cubic DyLa3O6 (Ia-3, No. 206), interstitial La diffusion, ion charge: 3, path: the easiest | ML-HSE06 on a learned potential's paths | migration barrier Em: 1.0 eV
CaRhSi2 (Cmcm) | ML-r²SCAN | ρ(300 K): 25 μΩ cm
Cs2KAlF6 (Fm-3m), Al and K on each other's sites, charge: 0 | ML-r²SCAN | energy required to interchange two atoms on nearby lattice sites: 4.2 eV
V in the Al matrix (T = 800 K) | ML-r²SCAN | GB segregation free energy: -0.2 eV
orthorhombic ZnAs, B-for-As substitution (B_{As}), optimal growth conditions for forming the defect | ML-r²SCAN with HSE06 band edges (remark: further charges may be stable) | formation energy with the Fermi level at midgap: 2.5 eV
1L-PdSe2 contacted by CuZn(110) | ML-r²SCAN+rVV10 | unrelaxed interfacial cleavage energy: 1.9 J/m2
amorphous aluminum hafnium silicon zirconium oxynitride (Al0.35Hf0.24Si0.24Zr0.17O1.614N0.14) | ML-r²SCAN (remark: a learned potential made the glass) | static dielectric constant: 12
Al0.875Ga0.125As0.625P0.375/AlGaAs (Al content 62.5%) heterojunction (substrate: GaAs(110)) | ML-HSE06 + SOC (remark: this method failed a lab check) | valence band step from Al0.625Ga0.375As to Al0.875Ga0.125As0.625P0.375: -0.3 eV